These calculated values have been blurred a little, so none is exact.

For the solute-vacancy binding energy (positive = attractive) for diffusion of the Pd_Ta-V_Ta complex in bcc tantalum (No. 229), the approximate DFT (r2SCAN) value is 0.15 eV.
For the energy at the top of the highest solute-atom jump of diffusion of the F_O-V_O complex in wurtzite beryllium oxide (No. 186, q = +3) (remark: The guest and the vacancy have formal charges of one sign, so they may repel, and be kept together only by the definition), approximate DFT (r2SCAN) yields about 1.19 eV.
According to approximate r²SCAN (VASP, relaxed, k points: 4, spin orbit: False), the impurity segregation energy from the bulk for B for Si in plane 2 (site 4, with 4 Si as neighbours) at a contact of amorphous Pt0.50Si0.50 on Si, sample 2 equals -0.18 eV.
In the approximate DFT (r2SCAN) description of N on S's site next to Ta on W's site in 2H-WS2 (P63/mmc), the pairing energy (N_S (q = -1) + Ta_W (q = -1) ⇌ (N_S-Ta_W) (q = -2), isolated defects minus complex) is about -0.70 eV.
According to approximate DFT (r2SCAN), the three-dimensional migration energy for Cd migration by the vacancy mechanism in ZnSe (F-43m, zinc-blende, on Zn's site, paired with a vacancy of Zn, charge -2) equals 1.07 eV.
Going by approximate hybrid DFT (HSE06), the pairing energy (neutral pair from neutral constituents, isolated defects minus complex) for the complex formed by Sc substituting for Hf and F substituting for O (Sc_Hf–F_O) in hafnium oxide (No. 29) should be 5.63 eV.
If approximate r²SCAN+rVV10 with HSE06 band edges is used for 1L-PdS₂ supported on Ti(10-10) (remark: the sheet didn't stay whole; this method failed a lab check: a barrier's change between two contacts, against spectra), the resulting hole injection barrier is about 0.61 eV.
The approximate r²SCAN+rVV10 with HSE06 band edges prediction for the conduction band discontinuity ΔEc (positive if higher in InSe) of 1L-InSe/1L-W₀.₅Mo₀.₅S₂ is 0.29 eV.
The predicted three-dimensional migration energy for Zr diffusing interstitially in zinc-blende gallium phosphide (No. 216, q = +1, unpaired electrons: 3) (remark: If the spin changes on the way, to 1 unpaired electrons, the barrier in r2SCAN could be as low as 1.49 eV; If the spin changes on the way, to 1 unpaired electrons, the barrier in HSE06 could be as low as 1.59 eV), using approximate hybrid DFT (HSE06), is 2.78 eV.
The short answer is that the approximate DFT (r2SCAN) E_seg (relative to bulk In₀.₂₅Ga₀.₇₅As) for the In₀.₂₅Ga₀.₇₅As/GaAs(001) heterojunction with an interfacial N_As defect (at a coverage of 0.78 × 10¹⁴ atoms cm⁻²) is about 0.05 eV.
Note on the complex formed by a missing N atom and Ga substituting for Al (V_N–Ga_Al) in wurtzite aluminum nitride (No. 186): pairing energy (Ga_Al (q = 0) + V_N (q = +2) ⇌ (Ga_Al-V_N) (q = +2), isolated defects minus complex) with approximate hybrid DFT (HSE06) is 0.3 eV.
If you need the pairing energy (S_O (q = 0) + Cuᵢ (q = +1) ⇌ (S_O-Cuᵢ) (q = +1), isolated defects minus complex) for S on O's site next to interstitial Cu in monoclinic HfO2 (P21/c) (remark: a level of S_O–Cu_i may be missing), approximate DFT (r2SCAN) gives about 0.36 eV.
Q: What is the approximate HSE06 + spin-orbit coupling valence band discontinuity ΔEv (positive if higher in Si₀.₄₃₇₅Ge₀.₅₆₂₅) for Ge₀.₅₆₂₅Si₀.₄₃₇₅/Sn₀.₁₂₅Si₀.₈₇₅, coherently strained to (001)-oriented Ge? A: about 0.2 eV.
System: the Al₀.₅Ga₀.₅As/GaAs(001) heterojunction with an interfacial Se_As defect (at a coverage of 1.56 × 10¹⁴ atoms cm⁻²); functional: approximate hybrid DFT (HSE06); energy difference ΔE (As site in the 2nd Al₀.₅Ga₀.₅As atomic plane minus main interfacial site): -0.02 eV.
Question: For the complex formed by O substituting for S and C substituting for S (O_S–C_S) in 2H-molybdenum disulfide (No. 194) (remark: C_S–O_S(0) has its parts in two layers), what is the pairing energy (neutral pair from neutral constituents, isolated defects minus complex) in approximate hybrid DFT (HSE06)? Answer: 0.29 eV.
The short answer is that the approximate DFT (r2SCAN) pairing energy (Li_Ga (q = -2) + Si_Ga (q = +1) ⇌ (Li_Ga-Si_Ga) (q = -1), isolated defects minus complex) for the complex formed by Si substituting for Ga and Li substituting for Ga (Si_Ga–Li_Ga) in β-gallium oxide (No. 12) is about 1.24 eV.
